All values below are estimates from a machine-learned model of what the named method would give, not calculations or measurements. Some random noise has been added.

The value we adopt for the ML-estimated HSE06 binding energy of the complex (neutral pair from neutral constituents, energy released on pairing) of Ta on the Be site adjacent to Co at an interstitial site (Ta<sub>Be</sub>–Co<sub>i</sub>) in wurtzite BeO (P6<sub>3</sub>mc) is 1.6 eV.
We report the ML-estimated r²SCAN+rVV10 relaxed interfacial work of separation for the Bi(0001)/B-terminated aluminium diboride-structured HfB₂(0001) interface with boron at a coverage of 1.14 ML (remark: this method has passed no lab check, and failed one on pairs that react) as about 0.70 J/m^2.
The relaxed separation work (lower of the values for leaving the impurity on the film or on the substrate) obtained with ML-estimated r²SCAN+rVV10 for the TiN(001)/anti-CdI2-structured Ta₂C(011̄2) stack with 1.3e15 atoms/cm² of boron between the layers (remark: this method has passed no lab check, and failed one on pairs that react) is 2.6 J/m^2.
For an extra boron atom between lattice sites at the buried interface of Ni₂Ge (Co2Si type)-covered Si(110) (remark: an idealized interface), the ML-estimated r2SCAN dopant segregation energy (positive if the dopant prefers the semiconductor interior to every interface site) is -3.1 eV.
The ML-estimated r2SCAN data give the relaxed work of adhesion for the interface between Ga(010) and ZrO₂(110) (polar orthorhombic hafnia type) containing 1.8e14 atoms/cm² of nitrogen (remark: not checked against measurements) as 1.17 J/m^2.
Turning to substitutional zinc on the Si site placed at the Ta₂Ni (relaxed from COD 1524530)-on-Si(111) interface (remark: an idealized interface), the ML-estimated r2SCAN best-site segregation energy (interface minus semiconductor interior) amounts to about -1.7 eV.
Q: What is the ML-estimated HSE06 binding energy of the complex (positive means attraction) for neutral pair from neutral constituents for a missing O atom complexed with an interstitial Cu atom in B1 MgO? A: about 4.69 eV.
With exchange and correlation described by ML-estimated r2SCAN, the relaxed separation work for an interface holding 10.9 aluminum atoms per square nanometre between Ir(111) and B-type pentoxide-structured Ta₂O₅(110) (remark: not checked against measurements) is about 1.72 J/m^2.
Property: binding energy of the complex for neutral pair from neutral constituents (positive if bound); system: the Bi–Pd complex (Bi_O–Pd_Ge) in rutile germanium oxide (P42/mnm); ML-estimated HSE06 value: 2.81 eV.
System: a layer of Tl(0001) on a substrate of ruthenium diboride-structured OsB₂(110) with 9.7 fluorine atoms per square nanometre sandwiched between them (remark: not checked against measurements); functional: ML-estimated r2SCAN; relaxed separation work (lower of the values for leaving the impurity on the film or on the substrate): 0.48 J/m^2.
Using ML-estimated HSE06, we find that the E_b for neutral pair from neutral constituents (energy released on pairing) for the complex formed by a substitutional Cu impurity at the Ti site and a vacancy on the Ti sublattice in rutile (titanium(IV) oxide) is about -0.18 eV.
Q: What is the ML-estimated r²SCAN+rVV10 relaxed film-substrate work of separation for CuAu(101) deposited over 0.62 ML of zirconium on Ru-terminated caesium chloride-structured RuSi(111) (remark: this method has passed no lab check, and failed one on pairs that react)? A: about 3.33 J/m^2.
Next is a Sn–Mn defect pair (Sn_Si–Mn_i) in zinc-blende SiGe (chemically ordered alloy), where ML-estimated HSE06 puts the binding energy (positive if they attract) (between neutral defects) at 0.17 eV.
Estimated relaxed adhesion energy (work per area to split the interface, minimized over which surface keeps the impurity) for the interface between Pd(001) and orthorhombic perovskite-structured NaTaO₃(120) containing 6.8 atoms/nm² of oxygen (remark: this method failed a lab check: a work of adhesion's change between two substrates) (ML-estimated r²SCAN+rVV10): about 1.07 J/m^2.
For reference, the ML-estimated HSE06 association energy for neutral pair from neutral constituents (positive means attraction) for Y on Si's site next to interstitial Cl in diamond cubic Si (Fd-3m) is 2.7 eV.
Applied to the complex formed by an interstitial Zr atom and Ru at a substitutional site in Si, ML-estimated HSE06 gives the association energy (positive = bound) for neutral defects as about 1.9 eV.
What does ML-estimated r2SCAN give for the relaxed work of separation of the Bi(0001)-on-MnP-structured PtSi(111) interface carrying 2.29 ML of hydrogen (remark: not checked against measurements)? about 0.2 J/m^2.
Method: ML-estimated r2SCAN; property: segregation energy (minimum dopant energy over interface sites minus its energy within the semiconductor); structure: magnesium occupying one Si site at the boundary between SiGe(100) and a film of V₃Si (remark: an idealized interface); value: about -2.2 eV.
